A fitted model's guesses for materials that may not exist (not first-principles results):

When orthorhombic Cs₂CrF₆ (Cmcm) is calculated with ML-r2SCAN+U, the phonon free energy Fph(100 K) is 38.3 meV per atom.
We ran ML-r2SCAN on tetragonal La₃AuAl₁₂ (P4/mmm) and found that its longitudinal sound velocity is 5.45 km s⁻¹.
When monoclinic Li₄Ca₃Si₂N₆ (C2/m) (at 300 kelvin) is calculated with ML-r2SCAN, the median free path ℓ of the phonons that carry heat is 11.9 nm.
We ran ML-r2SCAN on hexagonal Zr₁₀AlGaCu₈ (P6₃/mmc) and found that its elastic anisotropy index Aᵁ is 0.146.